# ML estimates for materials that may not exist

* InGaF$_{6}$ (R$\bar{3}$, No. 148): ML-r2SCAN+U conduction-band effective mass 0.52 mₑ
* Bi$_{2}$O$_{2}$Te (C2/m, No. 12): ML-r²SCAN conduction-band effective mass 0.267 mₑ
* Rb$_{2}$MoF$_{6}$ (P$\bar{3}$m1, No. 164): ML-r2SCAN+U conduction-band effective mass 22.2 mₑ
* Sc3In2Bi3Se12 (P21/m): ML-r2SCAN+rVV10 conduction-band effective mass 0.72 mₑ
* HfTiSnO$_{6}$ (C2/c, No. 15): ML-r2SCAN+rVV10 conduction-band effective mass 1.31 mₑ
* Cs$_{6}$Rb$_{3}$Ca$_{6}$Cl$_{14}$F$_{7}$ (I4$_{1}$/amd, No. 141): ML-r2SCAN+rVV10 conduction-band effective mass 0.50 mₑ
* Ba$_{4}$LaAsS$_{4}$ (I4/m, No. 87): ML-r2SCAN+rVV10 conduction-band effective mass 0.41 mₑ
* BeGa$_{2}$GeAs$_{4}$ (I$\bar{4}$2m, No. 121): ML-r2SCAN+rVV10 conduction-band effective mass 0.28 mₑ
* SrVO(AsO$_{4}$) (P2$_{1}$, No. 4): ML-r²SCAN conduction-band effective mass 3.4 mₑ
* Mg$_{14}$Bi$_{2}$Te$_{8}$Se$_{3}$ (P321, No. 150): ML-r²SCAN conduction-band effective mass 0.260 mₑ
* K$_{2}$AgBiC$_{2}$O$_{4}$ (P$\bar{1}$, No. 2): ML-r²SCAN conduction-band effective mass 0.86 mₑ
* ScIrO$_{3}$ (R3c, No. 161): ML-r²SCAN conduction-band effective mass 2.52 mₑ
* CaLaAlSiO$_{6}$ (P$\bar{6}$m2, No. 187): ML-r²SCAN conduction-band effective mass 1.09 mₑ
* Sr3FeO4F (R3): ML-r2SCAN+U conduction-band effective mass 29 mₑ
* SrGd$_{4}$SiO$_{9}$ (Fd$\bar{3}$m, No. 227): ML-r²SCAN conduction-band effective mass 0.78 mₑ
* LiFrI2 (P4/mmm): ML-r2SCAN+rVV10 conduction-band effective mass 0.31 mₑ